Estimates, from a fitted model

# ML-estimated Debye temperature [kelvins]; ML-estimated thermal conductivity λ [W/(m K)]; ML-estimated modulus of compression [GPa]; ML-estimated shear modulus [GPa]; ML-estimated highest Raman-active frequency [meV]
Cu₀.₈₅V₁.₄Al₀.₆Sc₄: 323, 2.47, 77, 33, 38.6
Pt5Tm4O: 246, 14.5, 160, 63, 38.3
Ba₁₂Er₂CdSe₂S₁₄: 234, 0.90, 50, 26, 35.0
Ca₆ZnZr₂O₁₂: 527, 2.08, 120, 67, 90.3
hexagonal NbTi₂ (space group #194): 236, 12.9, 120, 26, 34.2
Zr₃Ge₄Mo₂: 405, 6.4, 160, 90, 38.4
LaPt2Pb: 183, 16.4, 100, 32, 19.9
hexagonal Zr₅In₃Si (space group #193): 311, 10.0, 110, 65, 42.9
tetragonal NaCo₂P₂ (space group #139): 365, 21.5, 64, 50, 53.2
HfZr: 238, 24.1, 100, 44, 16.3
CaIr₀.₉Rh₀.₁Si₃: 341, 17.2, 120, 45, 51.6
Fe₂.₉₂Ge₁.₀₂Te₁.₄S₀.₆: 224, 3.82, 47, 25, 47.6
TmSnPt: 252, 18.5, 120, 56, 24.5
LaSi₁.₄Au₀.₆: 327, 14.6, 90, 51, 44.1
Nb₀.₇₉Mo₀.₂₁B₂: 838, 68, 290, 220, 103
YbSnCu₄: 275, 26.5, 100, 44, 31.3
BaAg2HfSe4: 151, 0.471, 36, 14, 30.3
Pt₂Tl₄Tm₅: 185, 11.5, 80, 35, 21.2
Gd₀.₀₆La₀.₉₄Cu₀.₉₇Ge₂: 323, 14.5, 90, 46, 29.8
FeO₃: 261, 5.6, 16, 12, 125
Yb₂Mn: 156, 2.22, 29, 17, 20.7
Cu₂SiO₄: 479, 5.4, 100, 54, 118
Ru₃Ge: 403, 16.5, 260, 100, 29.5
BaAg₂SnSe₂S₂: 172, 0.478, 35, 15, 40.8
NbAsTi: 400, 13.7, 160, 80, 39.8
CsLi₄Fe₂IBr₈: 156, 0.76, 17, 7.9, 40.1
Zn₂Si: 413, 8.5, 77, 51, 32.6
Ba₇Nb₃: 114, 3.26, 15, 7.6, 18.2
B₅LaSiTi: 766, 27.6, 170, 140, 109
tetragonal SiMo₅O₂ (space group #140): 392, 13.2, 260, 100, 72.0
Sr₂CuTe₀.₆₃W₀.₃₇O₆: 398, 2.22, 130, 57, 99.7
KMgCl₃: 293, 1.75, 29, 16, 41.2